Surrogate-model predictions

surrogate r²SCAN+rVV10 predicts that ThGe(100) [Fm-3m] on top of Mo2C(101) [Pbcn] has an ideal work of separation of 2.87 J/m². surrogate r²SCAN+rVV10 gives P4/mmm CuAu(001) on Cmcm SrSn(111) an ideal work of separation of 2.07 J/m². surrogate r²SCAN+rVV10 gives LaZn(110) [Pm-3m] on top of Nb5Ge3(110) [I4/mcm] an ideal work of separation of 2.88 J/m². surrogate r²SCAN+rVV10 gives Ba3SnO(110) [Pm-3m] on top of Hf5Te4(100) [I4/m] an ideal work of separation of 0.57 J/m².